Within ML-DFT-r2SCAN, a crystalline RhZr electrode on a-Al2O3 (remark: a learned potential made the glass; this method failed a lab check) is found to have an effective work function (EWF) of 3.81 eV.

a largely disordered LuTi electrode on a-ZrO2, interfacial oxygen 7 nm⁻² was studied in ML-DFT-r2SCAN (remark: a learned potential made the glass; this method failed a lab check), where its effective work function (EWF) equals 3.44 eV.

crystalline TaZrN2 on amorphous Al2O3 was studied in ML-DFT-r2SCAN (remark: a learned potential made the glass; this method failed a lab check), where its effective work function (EWF) equals 4.53 eV.

Within ML-DFT-r2SCAN, a largely disordered Ag3Ru electrode on a-ZrO2 (remark: a learned potential made the glass; this method failed a lab check) is found to have an effective work function (EWF) of 4.25 eV.

Within ML-DFT-r2SCAN, a largely disordered AlY electrode on a-ZrO2 (remark: a learned potential made the glass; this method failed a lab check) is found to have an effective work function (EWF) of 3.53 eV.

a largely disordered NiSc electrode on a-ZrO2, interfacial oxygen 2 nm⁻² was studied in ML-DFT-r2SCAN (remark: a learned potential made the glass; this method failed a lab check), where its effective work function (EWF) equals 3.51 eV.

Within ML-DFT-r2SCAN, an Al3Nb electrode on a-Al2O3 (remark: a learned potential made the glass; this method failed a lab check) is found to have an effective work function (EWF) of 3.73 eV.

Within ML-DFT-r2SCAN, a crystalline NbZrN2 electrode on a-Al2O3, interfacial oxygen 7 nm⁻² (remark: a learned potential made the glass; this method failed a lab check) is found to have an effective work function (EWF) of 5.21 eV.

Within ML-DFT-r2SCAN, a Ba3Zr electrode on a-Al2O3, interfacial oxygen 7 nm⁻² (remark: a learned potential made the glass; this method failed a lab check) is found to have an effective work function (EWF) of 3.13 eV.

a largely disordered Al3Pb electrode on a-ZrO2, interfacial oxygen 2 nm⁻² was studied in ML-DFT-r2SCAN (remark: a learned potential made the glass; this method failed a lab check), where its effective work function (EWF) equals 3.58 eV.

Within ML-DFT-r2SCAN, crystalline Zr3W on amorphous SiO2 (remark: a learned potential made the glass; this method failed a lab check) is found to have an effective work function (EWF) of 3.59 eV.

Within ML-DFT-r2SCAN, a MnAl electrode on a-HfSiO4, interfacial oxygen 4.5 nm⁻² (remark: a learned potential made the glass; this method failed a lab check) is found to have an effective work function (EWF) of 4.26 eV.

a Pd3Y electrode on a-ZrO2 was studied in ML-DFT-r2SCAN (remark: a learned potential made the glass; this method failed a lab check), where its effective work function (EWF) equals 4.17 eV.

Within ML-DFT-r2SCAN, a Ca3Co electrode on a-ZrO2 (remark: a learned potential made the glass; this method failed a lab check) is found to have an effective work function (EWF) of 3.55 eV.

a PbTa electrode on a-HfO2, interfacial oxygen 2 nm⁻² was studied in ML-DFT-r2SCAN (remark: a learned potential made the glass; this method failed a lab check), where its effective work function (EWF) equals 4.30 eV.

a crystalline Mo3WN4 electrode on a-HfO2, interfacial oxygen 4.5 nm⁻² was studied in ML-DFT-r2SCAN (remark: a learned potential made the glass; this method failed a lab check), where its effective work function (EWF) equals 4.97 eV.

Within ML-DFT-r2SCAN, a V3Pt electrode on a-Al2O3, interfacial oxygen 4.5 nm⁻² (remark: a learned potential made the glass; this method failed a lab check) is found to have an effective work function (EWF) of 4.42 eV.

a crystalline Ta3MoN4 electrode on a-HfO2, interfacial oxygen 2 nm⁻² was studied in ML-DFT-r2SCAN (remark: a learned potential made the glass; this method failed a lab check), where its effective work function (EWF) equals 5.09 eV.

crystalline VMoN2 on amorphous ZrO2 was studied in ML-DFT-r2SCAN (remark: a learned potential made the glass; this method failed a lab check), where its effective work function (EWF) equals 3.83 eV.

crystalline Ta3ZrC4 on amorphous ZrO2 was studied in ML-DFT-r2SCAN (remark: a learned potential made the glass; this method failed a lab check), where its effective work function (EWF) equals 3.86 eV.

Within ML-DFT-r2SCAN, a Zn3Ni electrode on a-ZrO2 (remark: a learned potential made the glass; this method failed a lab check) is found to have an effective work function (EWF) of 3.86 eV.

Within ML-DFT-r2SCAN, N on amorphous ZrO2 (remark: a learned potential made the glass; this method failed a lab check) is found to have an effective work function (EWF) of 4.12 eV.

Zn3Mn on amorphous SiO2 was studied in ML-DFT-r2SCAN (remark: a learned potential made the glass; this method failed a lab check), where its effective work function (EWF) equals 3.98 eV.

Within ML-DFT-r2SCAN, a crystalline HfPd electrode on a-ZrO2, interfacial oxygen 2 nm⁻² (remark: a learned potential made the glass; this method failed a lab check) is found to have an effective work function (EWF) of 3.58 eV.